Estimates only: a machine-learned model predicted what each named method would give, and no value below is a calculation or measurement. Some random noise has been added.

Based on surrogate r2SCAN, the interface segregation energy (referenced to the dopant inside the semiconductor, negative if the best interface site attracts it) for an extra Mo atom between lattice sites located at the Si(001)/Rh (fcc) boundary (remark: an idealized interface) is estimated at about -2.62 eV.
This section concerns RuB2(110) (ruthenium diboride structure) covered first with a sheet density of 6.1e14 B atoms per cm² and then with Ir(111) (remark: this method has passed no lab check, and failed one on pairs that react), whose relaxed work of separation (cost per unit area of detaching the film, with the impurity on the more favourable face) in surrogate r2SCAN+rVV10 is 3.6 J/m2.
When germanium containing the Hf-on-Ge substitution and Na at an interstitial site as nearest neighbours (remark: all defects neutral) is treated with surrogate HSE06, the pairwise binding energy is 0.7 eV.
The surrogate r2SCAN+rVV10 functional places the relaxed interfacial work of separation for W(110) on X1 oxyorthosilicate-type La2SiO5(-101) with a sheet density of 1.2e15 B atoms per cm² trapped beneath the film (remark: this method failed a lab check: a work of adhesion's change between two substrates) at 2.11 J/m2.
The surrogate HSE06 functional places the binding energy (energy released when two neutral defects form a neutral pair) for substitutional La on the Mg site in the first coordination shell of substitutional Sc on the Mg site in rock-salt MgO at 0.1 eV.
Going by surrogate r2SCAN, the segregation energy (negative when the best interface site is more stable than a site inside the semiconductor) for the Sb-on-Si substitution at the interface of SiGe(110) with an overlayer of Pt7Cu (remark: an idealized interface) should be about -1.0 eV.
Note that the surrogate r2SCAN film-substrate work of separation (including relaxation, with the impurity remaining on the surface where it is more stable) for W(110) deposited over H at 5.7 atoms per nm² on S-ended Ti2SC(0001) (211 MAX structure) (remark: not checked against measurements) is 1.4 J/m².
For the Nb_i defect and the As_N substitutional defect in adjacent positions in the GaN (P63mc) lattice, the binding energy (drop in energy from two distant neutral defects to one neutral pair) expected from surrogate HSE06 is 1.02 eV.
The short answer is that the surrogate HSE06 pairing energy (isolated neutral defects minus neutral pair, positive if bound) for the nearest-neighbour pair of a vacant Mo site and an adsorbed Sc atom in monolayer MoSe2 is 6.19 eV.
Turning to an extra Cu atom between lattice sites at the boundary between Si(110) and a film of Al (remark: an idealized interface), the surrogate r2SCAN best-site segregation energy (interface minus semiconductor interior) amounts to about -2.04 eV.
The table lists the surrogate r2SCAN+rVV10 relaxed separation work for the Au(001)/antifluorite-type Li2O(110) boundary decorated with H at an areal density of 7.9 nm^-2 (remark: this method failed a lab check: a work of adhesion's change between two substrates) as about 1.1 J/m2.
The surrogate HSE06 data give the neutral-state binding energy for an extra H atom between lattice sites directly beside an extra Cr atom between lattice sites in rutile TiO2 as about 0.1 eV.
The relaxed work of separation obtained with surrogate r2SCAN for Ni(001)/β-NaFeO2-type LiGaO2(010) with C at a dose of 1.3e15 cm^-2 between film and substrate (remark: not checked against measurements) is 1.23 J/m².
In the case of one Ga atom in place of a host Ge atom at the interface of CoSi on Ge(111) (remark: an idealized interface), the segregation energy from surrogate r2SCAN is -0.2 eV.
According to surrogate HSE06, the binding energy (drop in energy from two distant neutral defects to one neutral pair) for Y2O3 (Ia-3) containing Co at an interstitial site and Si occupying one Y site as nearest neighbours equals 2.04 eV.
